ML-r2SCAN with HSE06 band edges gives Hf vacancy in Na2HfPd2O7 in P-1 (in the growth that favours it most) (remark: further charges may be stable) a formation energy with the Fermi level at midgap of 4.62 eV.
an ML model of the study of a defect (r2SCAN, against HSE06's band edges) gives interstitial H (Hᵢ) in Ca₄GeSe₂S₃ in R-3m, no. 166 (remark: further charges may be stable) a defect formation energy at mid-gap under the most favorable growth conditions of 1.72 eV.
an ML model of the study of a defect (r2SCAN+rVV10, against HSE06's band edges) predicts that interstitial H (Hᵢ) in Sb₂Si₃S₆ in P-1, no. 2 (remark: further charges may be stable) has a defect formation energy at mid-gap under the most favorable growth conditions of 1.30 eV.
ML-r2SCAN with HSE06 band edges gives N on the As site (NAs) in Sr₂Zn₂As₃ in C2/m, no. 12 (under the most favorable growth conditions for the defect) (remark: further charges may be stable) a formation energy with the Fermi level at midgap of 2.35 eV.
ML-r2SCAN with HSE06 band edges gives Zr on the Lu site (ZrLu) in LuBiO₃ in C2/c, no. 15 (under the most favorable growth conditions for the defect) (remark: further charges may be stable) a formation energy with the Fermi level at midgap of -0.23 eV.
ML-r2SCAN+rVV10 with HSE06 band edges gives Be on Zn's site in Be3ZnTe4 in P-43m (in the growth that favours it most) (remark: further charges may be stable) a formation energy with the Fermi level at midgap of -0.02 eV.
an ML model of the study of a defect (r2SCAN, against HSE06's band edges) predicts that P on the S site (PS) in Y₆InCu₃Si₂S₁₆ in P1, no. 1 (remark: further charges may be stable) has a defect formation energy at mid-gap under the most favorable growth conditions of 1.21 eV.
an ML model of the study of a defect (r2SCAN, against HSE06's band edges) predicts that interstitial Cu (Cuᵢ) in ThCoBi in F-43m, no. 216 (remark: further charges may be stable) has a defect formation energy at mid-gap under the most favorable growth conditions of 1.23 eV.
an ML model of the study of a defect (r2SCAN+rVV10, against HSE06's band edges, with one trapped carrier's self-interaction removed) predicts that Cu on the Mg site (CuMg) in Mg₂PdO₄ in P4₁22, no. 91 (remark: further charges may be stable) has a defect formation energy at mid-gap under the most favorable growth conditions of 0.45 eV.
an ML model of the study of a defect (r2SCAN, against HSE06's band edges) predicts that interstitial Zn (Znᵢ) in copper selenophosphate in Pmn2₁, no. 31 (remark: further charges may be stable) has a defect formation energy at mid-gap under the most favorable growth conditions of 2.59 eV.
ML-r2SCAN with HSE06 band edges gives F on the O site (FO) in BaLa₃Ga₂O₁₀ in P1, no. 1 (under the most favorable growth conditions for the defect) (remark: further charges may be stable) a formation energy with the Fermi level at midgap of 0.35 eV.
ML-r2SCAN+rVV10 with HSE06 band edges predicts that Nb on Te's site in BaYAgTe3 in Cmcm (in the growth that favours it most) (remark: further charges may be stable) has a formation energy with the Fermi level at midgap of 3.88 eV.
ML-r2SCAN with HSE06 band edges predicts that Al on the Mg site (AlMg) in Mg₂Si₂As₃P in C2, no. 5 (under the most favorable growth conditions for the defect) (remark: further charges may be stable) has a formation energy with the Fermi level at midgap of 0.42 eV.
ML-r2SCAN with HSE06 band edges predicts that Mg on the Y site (MgY) in Y₃O₄Br in Cmcm, no. 63 (under the most favorable growth conditions for the defect) (remark: further charges may be stable) has a formation energy with the Fermi level at midgap of 0.89 eV.
ML-r2SCAN with HSE06 band edges gives Mo on the Ge site (MoGe) in Ca₄GeP₄ in P4₂/nmc, no. 137 (under the most favorable growth conditions for the defect) (remark: further charges may be stable) a formation energy with the Fermi level at midgap of 0.58 eV.
ML-r2SCAN with HSE06 band edges gives Ca on Al's site in AlN in P63mc (in the growth that favours it most) (remark: further charges may be stable) a formation energy with the Fermi level at midgap of 2.32 eV.